Machine-learning estimates for possibly hypothetical materials

Q: What does ML-r2SCAN+rVV10 give for C11H17B3O4I in P-1?
A: The hole mass is 7 m_e.

Task: estimate the ML-r2SCAN+rVV10 result for Si17H13BF2N2O in P-1.
Answer: hole mass 2.1 m_e

Task: estimate the ML-r2SCAN+rVV10 result for Rb4HBr2Cl in P2/m.
Answer: hole mass 14 m_e

Q: What does ML-r2SCAN give for Ca6Ge2NF in Fm-3m?
A: The hole mass is 0.15 m_e.

Q: What does ML-HSE06 with spin-orbit coupling where it matters, averaged at 300 K give for Na2ScGeAs3Se9 in Cm (carriers: both)?
A: The mean hole mass in HSE06 is 0.8 mₑ.

Q: What does ML-r2SCAN+U give for V3Zn8Cd2O17 in P3m1?
A: The hole mass is 9 m_e.

Q: What does ML-r2SCAN+rVV10 give for K2LiIn4P17 in Ibam?
A: The hole mass is 1.4 m_e.

Task: estimate the ML-r2SCAN result for FrRb2V6Sb3O24 in Pnma.
Answer: hole mass 14 m_e

Q: What does ML-r2SCAN give for ordered ZnSe0.2S0.8 in I-4?
A: The hole mass is 0.8 m_e.

Task: estimate the ML-r2SCAN+rVV10 result for RbTlZrSe3 in P-1.
Answer: hole mass 0.8 m_e

Task: estimate the ML-r2SCAN result for YGa31O48 in P1.
Answer: hole mass 7 m_e

Q: What does ML-r2SCAN+U give for CdNi2Fe(PO4)3 in Imma?
A: The hole mass is 4 m_e.

Task: estimate the ML-r2SCAN result for Cs3Ba2PuS6 in P-3m1.
Answer: hole mass 4 m_e

Task: estimate the ML-r2SCAN result for NbV3Zn4O14 in C2/m.
Answer: hole mass 2.8 m_e

Task: estimate the ML-r2SCAN result for LuPtSb in F-43m.
Answer: hole mass 0.20 m_e

Q: What does ML-r2SCAN+rVV10 give for C20H31N8O11V3Cd2 in P1?
A: The hole mass is 10 m_e.